| Compound | Space group | Case | Theory | Remark | Result |
|---|---|---|---|---|---|
| GdGa$_2$O$_4$Cl | P2, no. 3 | - | ML-r²SCAN | - | effective mass (holes) 3 m₀ |
| Pn-3m SiC2N4(100) on F-43m SiGe(110) | - | - | ML-r2SCAN+rVV10 | this method failed a lab check | interface separation energy 1.4 J/m² |
| carbon | P6$_3$/mmc, no. 194 | dilute Sr dopant | ML-r2SCAN+rVV10 | - | solution energy relative to the elemental solute 7.5 eV |
| Co2 Ge2 Sm1 | I4/mmm | - | ML-r²SCAN | - | bulk modulus 118 GPa |
| boron monoarsenide | F$\bar{4}$3m, no. 216 | Se replacing As ($\mathrm{Se_{As}}$) | ML-DD-RSH-CAM | further charges may be stable | (0/+) charge transition level above the VBM 1.8 eV |
| ZnBe$_2$Te$_3$ | Cmc2$_1$, no. 36 | Pm replacing Te ($\mathrm{Pm_{Te}}$) | an ML model of the study of a defect (r2SCAN+rVV10, against HSE06's band edges, with one trapped carrier's self-interaction removed) | further charges may be stable | defect formation energy (DFE) with E$_F$ at the center of the band gap, under defect-favoring growth conditions 3.9 eV |
| CoZrSbS6 | P42nm | at 300 K | ML-r2SCAN+U | - | isotopically pure lattice thermal conductivity 6 W m⁻¹ K⁻¹ |
| Li$_2$MgSnTe$_4$ | I$\bar{4}$, no. 82 | - | ML-r2SCAN+rVV10 | without LO-TO splitting | highest Γ-point phonon frequency 327 cm^-1 |